Estimated by a model fitted to DFT

monoclinic HfO2, Fe_i–Ca_Hf complex | ML-estimated HSE06 | binding energy (positive if they attract) (Ca_Hf(-2) + Fe_i(+2) → Ca_Hf–Fe_i(0)): 1.5 eV